Estimates for ideal, clean interfaces

## cubic TaN(100)/TiO<sub>2</sub>(100) (P4<sub>2</sub>/mnm)
ML-predicted r2SCAN+rVV10 results
remark: this method failed a lab check: work of separation
interfacial work of separation: 2 J/m2

## Sn(101)/Tl(10-11)
ML-predicted r2SCAN+rVV10 results
interfacial work of separation: 1 J/m2

## δ-NbN(100)/InN(10-10)
ML-predicted r2SCAN+rVV10 results
remark: this method failed a lab check: work of separation
interfacial work of separation: 1.8 J/m2

## Ce(111) on MoN-terminated MoN(11−20)
ML-predicted r2SCAN+rVV10 results
remark: this method has passed no lab check, and failed one on pairs that react
interfacial work of separation: 3.5 J/m2

## Zr<sub>3</sub>AlN(021)/TbZn(110)
ML-predicted r2SCAN+rVV10 results
interfacial work of separation: 2.7 J/m2

## Ir(001) on MgO(110) (rock salt structure)
ML-predicted r2SCAN+rVV10 results
remark: this method failed a lab check: a work of adhesion's change between two substrates
interfacial work of separation: 2.1 J/m2

## I4/mcm Hf2Ge(101) on P-3m1 Er2O2Se(0001)
ML-predicted r2SCAN+rVV10 results
remark: this method failed a lab check: work of separation
interfacial work of separation: 1.8 J/m2

## Ta<sub>2</sub>Ni(211)/Au(110)
ML-predicted r2SCAN+rVV10 results
interfacial work of separation: 3.8 J/m2

## NaCl(100)/KZnF<sub>3</sub>(100)
ML-predicted r2SCAN+rVV10 results
interfacial work of separation: 0.9 J/m2

## R-3m RbErO2(0001) on R-3m CuInO2(01-12)
ML-predicted r2SCAN+rVV10 results
interfacial work of separation: 0.6 J/m2

## Ag(111) on NbB(111)
ML-predicted r2SCAN+rVV10 results
remark: this method has passed no lab check, and failed one on pairs that react
interfacial work of separation: 2.5 J/m2

## W<sub>2</sub>B(001)/Tb(10-10)
ML-predicted r2SCAN+rVV10 results
interfacial work of separation: 4.1 J/m2

## Pnma Ni3B(010) on P63/mmc Ti2GaN(0001)
ML-predicted r2SCAN+rVV10 results
interfacial work of separation: 5.7 J/m2

## TiGa<sub>3</sub>(001)/ZrNi<sub>3</sub>(10-10)
ML-predicted r2SCAN+rVV10 results
interfacial work of separation: 4 J/m2

## Mo<sub>3</sub>Te<sub>4</sub>(10-11)/MoB(001)
ML-predicted r2SCAN+rVV10 results
interfacial work of separation: 1.4 J/m2

## IrAs<sub>3</sub>(110)/BaMgF<sub>4</sub>(010)
ML-predicted r2SCAN+rVV10 results
interfacial work of separation: 0.6 J/m2